ML-DFT-HSE06 predicts that GeO6SiTe (100) in C2/c (from the bulk band edges) has an ionisation energy of 6.80 eV.
ML-DFT-r2SCAN gives Au3GaPd12 in P4/mmm a shear modulus of elasticity of 41.8 GPa.
ML-r2SCAN+rVV10 predicts that the V3B2 (100)/ScNiSb (110) interface (remark: this method failed a lab check) has a work of separation per unit area of 3.29 J/m^2.
ML-DFT-r2SCAN predicts that amorphous ZnO-B2O3-WO3 (molar ratio 59.8:22:18.3) (remark: a learned potential made the glass) has a static dielectric constant ε_0 of 9.3.
ML-r2SCAN+rVV10 predicts that C10H12FN3O in P-1 has an average electron effective mass of 6.0 m0.
ML-DFT-r2SCAN predicts that AuGe4Ni3Ti4 in Ama2 has a ΔH_f of -0.58 eV per atom.
ML-DFT-r2SCAN predicts that calcium closo-dodecaborate in P31c has a shear modulus of elasticity of 12.7 GPa.
ML-r2SCAN+U gives F4MoNa in P21/c an estimated energy band gap of 4.09 eV.